# Machine-learning estimates (not first-principles results)

Q: What does ML-r2SCAN+rVV10 give for Ba6Te3OS2 (P-1)?
A: The shear modulus is 18.7 GPa.

Task: estimate the ML-r2SCAN meta-GGA result for KBe3AlF10 (potassium beryllium aluminum fluoride) (C2/c).
Answer: high-frequency dielectric constant ε_∞ 1.86